Q: What does ML-HSE06 + SOC give for Ag2BeSnSe4 (I-42m)?
A: The average electron effective mass is 0.130 m₀.

Task: estimate the ML-DFT (r2SCAN) result for the barium chromium sulfide BaCr2S4 (Imma).
Answer: average electron effective mass 1.00 m₀

Q: What does ML-r2SCAN+rVV10 give for EuTa2WS6 (P-6)?
A: The average electron effective mass is 1.25 m₀.

Q: What does ML-r2SCAN+U give for Hf2Li3Na3GeO9 (P-1)?
A: The average electron effective mass is 0.54 m₀.